Ca2 Na1 Se4 Y1 in I-4m2 by ML-r2SCAN+rVV10 shifted to the HSE06 gap → double refraction at long wavelengths 0.0166
In0.5Al0.1875Ga0.3125P/AlAs on GaAs(110) by ML-HSE06+SOC → estimated bandgap of In0.5Al0.1875Ga0.3125P 2.17 eV